Estimates, from a fitted model

ML-estimated highest optical phonon frequency [THz]
In2NiSe4, 7.96
LaSBr, 8.44
Cs2Hf0.98Re0.02Cl6 (space group Fm-3m, #225), 9.58
CdTe2Br, 5.39
GdN5 (space group P2_1/m, #11), 63.0
SrReH9, 62.5
Rb2IrI6, 5.50
F15RhBr3Y5, 17.6